These calculated values have been blurred a little, so none is exact.

The predicted pair binding energy (C_O[4+] + Sn_Hf[0] ⇌ (C_O-Sn_Hf)[4+], positive = bound) for the C_O–Sn_Hf center in baddeleyite-type HfO₂, using approximate PBE0, is 0.6 eV.
For the Mg_Al–Sc_Al center in wurtzite AlN, the approximate HSE pair binding energy (neutral pair from neutral constituents, positive = bound) is about 0.26 eV.
When Ba0.5Sr0.5HfO3/BaZrO3 on BaZrO3(001) is treated with approximate dielectric-dependent hybrid + SOC, the E_v(Ba₀.₅Sr₀.₅HfO₃) - E_v(BaZrO₃) is about -0.02 eV.
For Mo-vacancy-assisted migration of Mo-site Cu in Mo (Im-3m, bcc), the solute-vacancy binding energy (positive = attractive) at the approximate r²SCAN level of theory is 0.2 eV.
Approximate HSE puts the pair binding energy (neutral pair from neutral constituents, positive = bound) for Al on Zr's site next to Al on Zr's site in monoclinic ZrO2 (P21/c) at 2.11 eV.
Within approximate r²SCAN, the lowest energy found at a separation of 3.92 Å relative to the nearest-neighbor pair (charge state +2) for the Cl_O–Cl_O center in beta-Ga₂O₃ (C2/m) comes to 0.2 eV.
The table lists the approximate r2SCAN+rVV10 interface separation energy for a tetragonal FePt (100)/cubic BP (110) junction (remark: this method failed a lab check: work of separation) as about 2.78 J m-2.
The pair binding energy (neutral pair from neutral constituents, positive = bound) for Si on C's site next to Sn on C's site in C (Fd-3m), according to approximate HSE, is -2.6 eV.
Estimated trap level E_t − E_v (2+/+) for the Cuᵢ defect in α-Al₂O₃ (R-3c) (approximate PBE0): about 3.14 eV.
The approximate HSE E_mig for 3D diffusion for Pd migration by the interstitial mechanism in LiTaO3 (R3c, rhombohedral, charge +2, unpaired electrons: 2) (remark: If the spin changes on the way, to 0 unpaired electrons, the barrier in r2SCAN could be as low as 1.75 eV; If the spin changes on the way, to 0 unpaired electrons, the barrier in HSE06 could be as low as 1.71 eV) is 2.42 eV.
The impurity energy at the interface relative to the Ge interior for substitutional In on Ge or Si sites at the Ge/Si₀.₂₅Ge₀.₇₅(001) interface (1.59·10¹⁴ at./cm²) (remark: the alloy is an ordered stand-in), according to approximate r²SCAN, is about 0.0 eV.
